{"formula": "two-layer phosphorus (group 64)", "xc": "ML-r²SCAN+rVV10", "remark": "this method failed a lab check", "separation energy per unit area [J/m²]": 0.374}
{"formula": "HfNI bilayer", "xc": "ML-r²SCAN+rVV10", "remark": "this method failed a lab check", "separation energy per unit area [J/m²]": 0.277}
{"formula": "ScPS₄ bilayer", "xc": "ML-r²SCAN+rVV10", "remark": "this method failed a lab check", "separation energy per unit area [J/m²]": 0.229}
{"formula": "bilayer AgTe", "xc": "ML-r²SCAN+rVV10", "remark": "this method failed a lab check", "separation energy per unit area [J/m²]": 0.366}